Output of a DFT surrogate:

Task: estimate the ML-RPBE result for the (100) surface of Y5Ge2Te2 (space group Cmce).
Answer: adsorption energy of CH3 by RPBE 0.35 eV

Task: estimate the ML-RPBE result for the (201) surface of W3B2 (space group P4/mbm).
Answer: adsorption energy of N by RPBE -1.17 eV

Q: What does ML-r²SCAN give for a (131) slab of Co$_{5}$Cr (space group Cmmm, no. 65)?
A: The adsorption energy of H2O by r2SCAN is -0.76 eV.

Q: What does ML-RPBE give for a (110) slab of Pd$_{3}$Sb$_{2}$S$_{2}$ (space group I2$_{1}$3, no. 199)?
A: The adsorption energy of CO by RPBE is -1.03 eV.

Q: What does ML-RPBE give for the (001) surface of Pb5ZrTi4O15 (space group Cmm2)?
A: The adsorption energy of H by RPBE is 0.40 eV.

Q: What does ML-RPBE give for a (102) slab of NiGeTe (space group Pbca, no. 61)?
A: The adsorption energy of OH by RPBE is 0.24 eV.

Task: estimate the ML-RPBE result for a (012) slab of hafnium titanate (HfTiO$_{4}$) (space group P$\bar{1}$, no. 2).
Answer: adsorption energy of H by RPBE 0.50 eV

Q: What does an ML model of the study of adsorption in HSE06+D4 (starting from r2SCAN's structures) give for a (111) slab of Ni$_{2}$MgO$_{4}$ (space group Fd$\bar{3}$m, no. 227)?
A: The adsorption energy of H by HSE06+D4 is -1.67 eV.